None of the values below was calculated or measured; each is a machine-learned estimate of what the named method would yield. Some random noise has been added.

The ML-predicted HSE06 result for the defect-pair binding energy (all species neutral, positive for attraction) of La on the Ge sublattice next to an interstitial Ta atom in germanium is 2.12 eV.
What does ML-predicted HSE06 give for the vacancy-dopant cluster binding energy (amount by which the neutral cluster lies below all its isolated neutral parts) of a single SP3V defect in Ge? 6.9 eV.
The ML-predicted HSE06 defect binding energy (pair and separate parts all uncharged, positive means bound) for Se on the Ge sublattice as a nearest neighbour of substitutional Y on the Ge site in SiGe (F-43m) is about 1.9 eV.
The short answer is that the ML-predicted HSE06 interstitial trapping energy for the Co_i defect attached to a cluster of one Zn substituted next to a vacancy in Ge (Fd-3m) (remark: all defects neutral) is about 3.2 eV.
Applied to a single Be atom replacing Si as a nearest neighbour of the Be-on-Si substitution in SiGe, ordered as zinc blende (the real alloy is random), ML-predicted HSE06 gives the pair stabilization energy (energy saved by combining two neutral defects into a neutral complex) as 0.68 eV.
[ML-predicted HSE06] The total binding energy (neutral cluster relative to all its separate neutral parts, positive if bound) for a vacancy with three Se and one Be on neighbouring lattice sites in Si is about 9.7 eV.
The ML-predicted HSE06 number for the neutral-pair binding energy of germanium with one Sb atom in place of a host Ge atom sitting right next to Sr at a site normally held by Ge is about 1.5 eV.
For a system consisting of substitutional Ru on the Si site paired with the Mn_Si substitutional defect at nearest-neighbour distance in silicon, the ML-predicted HSE06 pairing energy (isolated neutral defects minus neutral pair, positive if bound) is about 1.27 eV.
The value we adopt for the ML-predicted HSE06 pair binding energy of Hf occupying one Ge site in the first coordination shell of Pd substituting for Ge in Ge (remark: all defects neutral) is about 1.2 eV.
ML-predicted HSE06 puts the total binding energy (fully separated minus clustered, neutral charge states throughout) for a vacancy whose nearest neighbours include one Mg and three In in Si (Fd-3m) at 7.0 eV.
For reference, the ML-predicted HSE06 neutral-state binding energy for SiGe (F-43m) with Ag occupying one Si site sitting right next to the Pd-on-Si substitution is about 0.38 eV.
